Estimates from a network trained on simulations for possibly hypothetical materials (not simulated directly).

Pb5F6Br2S5 in P-1 was studied in ML-r2SCAN with spin–orbit coupling, where its k-linear conduction-band spin-splitting coefficient equals 0.0000 eV Å.

The (120) surface of ScAlSiO5 in Pnma (from the bulk band edges) was studied in ML-r2SCAN, where its conduction band minimum below the vacuum level equals 2.64 eV.

La2Zn3GaGe4 in P-4m2 was studied in ML-r2SCAN, where its crystal density equals 6.87 g cm⁻³.

Within ML-r2SCAN, V5Ga2Co6Cu5 in P-3m1 is found to have an energy gain of the FM state over the most stable alternative spin configuration of -7 meV per magnetic atom.